# ML estimates (not simulated directly)

When Mg6AuIn [P4/mmm, No. 123] is calculated with ML-DFT-r2SCAN, the interband ε2 (3 eV) is 6.0.
We ran ML-DFT-r2SCAN on TiZrCu4 [Immm, No. 71] and found that its interband ε2 (3 eV) is 12.
When CaCr2C2 [I4/mmm, No. 139] is calculated with ML-DFT-r2SCAN, the interband ε2 (3 eV) is 9.
When P5Zn4Sn [P4/mmm, No. 123] is calculated with ML-DFT-r2SCAN, the interband ε2 (3 eV) is 12.
When HfPd12In3 [P4/mmm, No. 123] is calculated with ML-DFT-r2SCAN, the interband ε2 (3 eV) is 12.
We ran ML-DFT-r2SCAN on Dy2Mg4Cd4Ag5 [Pm, No. 6] and found that its interband ε2 (3 eV) is 9.
We ran ML-DFT-r2SCAN on Zr2Rh2Sb3 [C2/m, No. 12] and found that its interband ε2 (3 eV) is 16.
When Sr24Mn2Al6Ga8Au3 [Amm2, No. 38] is calculated with ML-DFT-r2SCAN, the interband ε2 (3 eV) is 6.6.
When SrCaGa2Cu2Si2 [R3m] is calculated with ML-DFT-r2SCAN, the interband ε2 (3 eV) is 13.
When RbW18Mo8Bi4 [P4/mmm, No. 123] is calculated with ML-DFT-r2SCAN, the interband ε2 (3 eV) is 22.
We ran ML-DFT-r2SCAN on AuCu3V4O12 [Im-3, No. 204] and found that its interband ε2 (3 eV) is 6.1.
We ran ML-r²SCAN+rVV10 on Ag10Te [P4/nmm] and found that its interband ε2 (3 eV) is 5.9.